Surrogate-model predictions for materials that may not exist (not simulated directly)

Q: What does ML-r2SCAN give for the (101) surface of Li2NdAgBi (space group Pm)?
A: The work function is 3.02 eV.

Q: What does ML-r2SCAN give for the (001) surface of VFe2Co2Ru (space group P4/nmm)?
A: The work function is 4.11 eV.

Q: What does ML-r2SCAN give for Bi2Ti3 (1 0 0) (space group #2)?
A: The work function is 4.07 eV.

Task: estimate the ML-r2SCAN result for the (101) surface of TaMoTe4 (space group Pm).
Answer: work function 4.91 eV